amorphous Ta0.8Si0.2O1.6 on monolayer WSe2 / ML-r2SCAN with hybrid band edges (remark: a learned potential made the glass; this method failed a lab check) / electron barrier: 0.5 eV
4H-SiC/a-Ho<sub>0.6</sub>Al<sub>0.4</sub>O<sub>1.5</sub> interface / ML-r2SCAN with hybrid band edges (remark: a learned potential made the glass; this method failed a lab check; 4f levels left out) / electron barrier: 0.5 eV
V<sub>2</sub>W<sub>5</sub>N<sub>8</sub> (P31m) / ML-r2SCAN / bulk modulus: 351 GPa
SrTiO<sub>3</sub>/BaHf<sub>0.25</sub>Ge<sub>0.75</sub>O<sub>3</sub> heterojunction, strained to PrScO<sub>3</sub> (001) / an ML model of a dielectric-dependent hybrid+SOC (remark: this method failed a lab check) / hole barrier from the first layer into the second: 0.4 eV